Task: estimate the ML-DFT (r2SCAN) result for CaLaMo₂Ga₄ [Amm2, #38].
Answer: reflectance (633 nm) 51.7 %

Task: estimate the ML-DFT (r2SCAN) result for SrAl₂Cr₇Ge₃ [P3̄m1, #164].
Answer: width of hyperbolic range 0.005 eV

Task: estimate the ML-r2SCAN+rVV10 with HSE06 band edges result for cobalt replacing scandium in YScTe₃ [C2/m, #12] (in the growth that favours it most) (remark: further charges may be stable).
Answer: formation energy with Fermi level at valence band top (charge +1) 1.72 eV

Task: estimate the ML-DFT (r2SCAN) result for InFe₄Sn [F4̄3m, #216].
Answer: spin polarisation of current 70 %